formula, functional, unrelaxed work of separation [J/m²]
tin(101) contact to monolayer palladium disulfide, ML-r2SCAN+rVV10, 0.43
nickel disilicide (110) contact to monolayer gallium selenide, ML-r2SCAN+rVV10, 0.33
niobium carbide (100) contact to monolayer MoSi₂N₄, ML-r2SCAN+rVV10, 0.46
monolayer BiOCl on Tl(0001), ML-r2SCAN+rVV10, 0.33
tantalum nitride (110) contact to monolayer hafnium diselenide, ML-r2SCAN+rVV10, 1.58
rhodium ditelluride contact to monolayer molybdenum diselenide, ML-r2SCAN+rVV10, 0.33
nickel disilicide (111) contact to monolayer MoSi₂N₄, ML-r2SCAN+rVV10, 0.31
monolayer ZrSe2 on Tl(0001), ML-r2SCAN+rVV10, 0.62
monolayer InSe on TaN(100), ML-r2SCAN+rVV10, 2.59
zirconium ditelluride contact to monolayer molybdenum disulfide, ML-r2SCAN+rVV10, 0.26
1T-TaSe₂ contact to monolayer α-In₂Se₃ (tetrahedral indium down), ML-r2SCAN+rVV10, 0.25
monolayer SnSe2 on Pd(100), ML-r2SCAN+rVV10, 2.59
tantalum(100) contact to monolayer tungsten disulfide, ML-r2SCAN+rVV10, 2.06
copper(111) contact to monolayer lead iodide, ML-r2SCAN+rVV10, 0.42
molybdenum disilicide (110) contact to monolayer molybdenum diselenide, ML-r2SCAN+rVV10, 0.78
monolayer ZrS2 on TiS2, ML-r2SCAN+rVV10, 0.25
Ta₂Se contact to monolayer palladium disulfide, ML-r2SCAN+rVV10, 0.33
nickel(111) contact to monolayer tungsten diselenide, ML-r2SCAN+rVV10, 1.07
monolayer InSe on Bi(01-12), ML-r2SCAN+rVV10, 0.29
iridium oxide (110) contact to monolayer hafnium disulfide, ML-r2SCAN+rVV10, 0.35
monolayer BiOBr on NbC(100), ML-r2SCAN+rVV10, 0.45
monolayer GeSe on RhTe2, ML-r2SCAN+rVV10, 0.40
zirconium silicon selenide contact to monolayer bismuth oxychloride, ML-r2SCAN+rVV10, 0.22
monolayer ZrS2 on PtTe, ML-r2SCAN+rVV10, 0.29
Td-MoTe₂ contact to monolayer MoSSe (S side down), ML-r2SCAN+rVV10, 0.28
ruthenium aluminide (110) contact to monolayer gallium(II) sulfide, ML-r2SCAN+rVV10, 1.20
platinum ditelluride contact to monolayer WSSe (S side down), ML-r2SCAN+rVV10, 0.29
palladium(111) contact to monolayer platinum ditelluride, ML-r2SCAN+rVV10, 1.93
monolayer BiOI on TaC(100), ML-r2SCAN+rVV10, 0.48
tungsten disilicide (110) contact to monolayer hafnium disulfide, ML-r2SCAN+rVV10, 0.80
titanium nitride (100) contact to monolayer WSSe (S side down), ML-r2SCAN+rVV10, 0.69
monolayer MoS2 on Ru(0001), ML-r2SCAN+rVV10, 1.71